# ML estimates for known or invented materials

When TeMnV<sub>2</sub>O<sub>8</sub> (P-3, No. 147) is calculated with ML-r2SCAN+U, the electron density-of-states effective mass is 3.8 m_e.

We ran ML-DFT (r2SCAN) on potassium manganese fluoride (K<sub>2</sub>MnF<sub>4</sub>) (C2/m, No. 12) (at 300 K) and found that its thermal diffusivity due to phonons is 0.62 mm²/s.

When a neutral zirconium-site vacancy in AlZrMg intermetallic (P6<sub>3</sub>/mmc, No. 194) is calculated with ML-DFT (r2SCAN), the change in net spin moment caused by a single vacancy is 0.001 μB.

We ran ML-DFT (r2SCAN) on manganese lead cadmium oxide (MnPb<sub>2</sub>Cd<sub>5</sub>O<sub>8</sub>) (I4/mmm, No. 139) and found that its mass per unit volume is 8.35 g cm⁻³.